the β-Al0.75In0.5Ga0.75O3/β-(Al0.625Ga0.375)2O3 heterojunction grown on β-AlGaO3(010) was studied in an ML model of a dielectric-dependent hybrid with spin–orbit coupling (remark: this method failed a lab check), where its hole barrier from the first layer into the second equals 0.2 eV.

the LaScO3/BaSnO3 heterojunction grown on YGa0.25Lu0.75O3(001) was studied in an ML model of a dielectric-dependent hybrid with spin–orbit coupling (remark: this method failed a lab check), where its hole barrier from the first layer into the second equals 0.7 eV.